Values estimated by a neural network for real and hypothetical materials

| formula | functional | remark | result |
|---|---|---|---|
| RuAl(110)/SrO-terminated cubic perovskite-type SrTiO3(001) interface | ML-r2SCAN+rVV10 with HSE06 band edges | - | barrier height Φ_Bn 0.70 eV |
| glassy Al0.34B0.5H0.16 (2.258 g/cc) | ML-r2SCAN+rVV10 | a learned potential made the glass | E-modulus 182 GPa |
| glassy hafnium yttrium zirconium oxynitride (Y/(Hf+Y+Zr) = 0.31, Zr/(Hf+Y+Zr) = 0.2, N/(N+O) = 0.13) | ML-r2SCAN with HSE06's shift | a learned potential made the glass; this method failed a lab check | predicted band gap energy by the Tauc method 4.04 eV |
| 2L-NiOs2 | ML-r2SCAN+rVV10 | this method failed a lab check | ideal work of separation 0.412 J m-2 |